Compound	Functional	Remark	Electron barrier [eV]
V3B2 on 3C-SiC(110)	ML-r2SCAN with HSE06 band edges	this method failed a lab check	0.47
film of Ti2AlC on germanium(110)	ML-r2SCAN with HSE06 band edges	this method failed a lab check	0.42
film of Y5Sn3 on SiGe(110)	ML-r2SCAN with HSE06 band edges	this method failed a lab check	0.55
AuZn on AlGaN2(0001)	ML-r2SCAN with HSE06 band edges	this method failed a lab check	1.73